Machine-learning estimates for materials that may not exist (not first-principles results).

ML-r2SCAN gives CuInSeS (Cc, no. 9) a r2SCAN electronic dielectric constant of 10.2.

ML-r2SCAN with HSE06 band edges gives the ZrSi/ZnSe(001) contact (remark: this method failed a lab check) an n-type SBH of 0.95 eV.

ML-r2SCAN+rVV10 with HSE06 band edges gives a Ge atom occupying an As lattice site (GeAs) in SiAs (C2/m, no. 12) (growth conditions giving the lowest defect formation energy) (remark: further charges may be stable) a defect formation energy at mid-gap of 0.62 eV.

ML-r2SCAN gives IrHfF6 (I4/mmm) an effective mass of holes of 4.5 m₀.

ML-HSE06 gives Sn on Ga's site in Lu3Ga5O12 (Ia-3d) (remark: further charges may be stable) a charge-state transition level (+1/0) referenced to the VBM of 4.93 eV.

ML-r2SCAN predicts that Al6CuS5 (C2/m, no. 12) has a Drude plasma frequency of 2.86 eV.

ML-DD-RSH-CAM gives a Zn antisite on the Rh site (ZnRh) in Zn2RhF8 (C2/m, no. 12) (remark: further charges may be stable) a charge-state transition level (0/-1) referenced to the VBM of 3.17 eV.

ML-HSE06 gives Sr2Fe3O4Br2 (I4/mmm, no. 139) an estimated bandgap energy of 3.09 eV.